Neural-network predictions (not calculations):

CaF9Ni2Tl3 (P-3m1) / ML-r2SCAN+U / valence-band hole effective mass: 3.7 m_e
In2O8TiW (R-3m) / ML-r2SCAN+U / valence-band hole effective mass: 2.29 m_e
ThV2O6 (C2/m) / ML-r2SCAN+U / valence-band hole effective mass: 5.0 m_e
Be6Mg2Se5Te3 (P1) / ML-HSE06 with spin-orbit coupling where it matters, averaged at 300 K, over all directions / avg. mh* at the HSE06 level: 0.64 m_e
As4In2Sr3 (C2/m) / ML-r2SCAN+rVV10 / valence-band hole effective mass: 0.40 m_e
AlPSZn (Pca21) / ML-r²SCAN / valence-band hole effective mass: 0.76 m_e
Ca3H2Sn (Cmcm) / ML-r2SCAN+rVV10 / valence-band hole effective mass: 0.52 m_e
As2Ba3K3Sb (P21) / ML-r2SCAN+rVV10 / valence-band hole effective mass: 1.82 m_e
Ag4Cl12GdNa2Y (P21/c) / ML-r2SCAN+rVV10 / valence-band hole effective mass: 2.80 m_e
Ag2Cs4PbSn (P1) / ML-r²SCAN / valence-band hole effective mass: 2.52 m_e
silver metaniobate (AgNbO3) (R-3c) / ML-r2SCAN+rVV10, averaged at 300 K / average hole effective mass: 2.56 m_e
anhydrous chrome alum (KCr(SO4)2) (C2/m) / ML-r2SCAN+U / valence-band hole effective mass: 7.9 m_e
BF5In (Pmn21) / ML-r²SCAN / valence-band hole effective mass: 6.6 m_e
C6CaGa2Zn2 (I-4) / ML-r2SCAN, averaged at 300 K, over all directions / average hole effective mass: 0.60 m_e
C28H22Br2B2 (P-1) / ML-r2SCAN+rVV10 / valence-band hole effective mass: 5.6 m_e
C30H34O8 (C2) / ML-r2SCAN+rVV10 / valence-band hole effective mass: 11.1 m_e
S3Sb4Se2 (C2/c) / ML-r2SCAN+rVV10 / valence-band hole effective mass: 0.50 m_e
B13CaH13P (C2) / ML-r²SCAN / valence-band hole effective mass: 7.4 m_e
GeO6PbTi (P21/c) / ML-r2SCAN+rVV10 / valence-band hole effective mass: 2.96 m_e
Cs3O8V3 (P-3m1) / ML-r2SCAN+U / valence-band hole effective mass: 6.6 m_e
CaSr4Te5 (I4/mmm) / ML-r2SCAN+rVV10 / valence-band hole effective mass: 0.67 m_e
NiGeO2 (R3) / ML-r²SCAN / valence-band hole effective mass: 2.13 m_e
BaO12Pr4Sr3 (P1) / ML-r2SCAN+U / valence-band hole effective mass: 5.6 m_e
Ca15Mg2S18Zn (Pc) / ML-r²SCAN / valence-band hole effective mass: 1.60 m_e
NaLiAc2Pd2O6 (P21) / ML-r²SCAN / valence-band hole effective mass: 3.9 m_e
CaGa2K2Se9 (I-4) / ML-r2SCAN+rVV10 / valence-band hole effective mass: 2.24 m_e
Bi3Li4O12Se (P1) / ML-r2SCAN+U / valence-band hole effective mass: 6.2 m_e
Au3CsSe2 (C2/m) / ML-r²SCAN / valence-band hole effective mass: 0.69 m_e
F2N2O4 (P21/c) / ML-r2SCAN+rVV10 / valence-band hole effective mass: 10.6 m_e
C6H6Br2 (P3221) / ML-r2SCAN+rVV10 / valence-band hole effective mass: 4.4 m_e
BeS8Sc2Zn2 (P4/mbm) / ML-r2SCAN+rVV10 / valence-band hole effective mass: 0.99 m_e
C17H16ClBiO (P21) / ML-r2SCAN+rVV10 / valence-band hole effective mass: 6.8 m_e